Approximate values: calculated results with some random noise added.

For reference, the approximate r2SCAN+rVV10 with HSE06 band edges p-SBH for CrB(010) deposited on BaI₂(100) (remark: this method failed a lab check: a barrier's change between two metals on one substrate) is about 2.00 eV.
What does approximate HSE give for the E_CBM - E(0/1−) of Si on Hf's site in HfSiO4 (I41/amd)? about 2.4 eV.
Question: For C replacing Ge or Si at the interface between Ge and the Si(110) substrate (2D concentration of 1.59×10¹⁴ atoms per cm²), what is the transfer energy from bulk Si to bulk Ge in approximate HSE? Answer: 0.18 eV.
Density functional theory with approximate r²SCAN puts the intergranular segregation free energy for Na in Mo at 550 K at -0.95 eV.
This section concerns CsCl(110) deposited on AlGaAs₂(100) [zincblende (110)], whose E_v(film) - E_v(substrate) in approximate r2SCAN+rVV10 with HSE06 band edges is -3.8 eV.
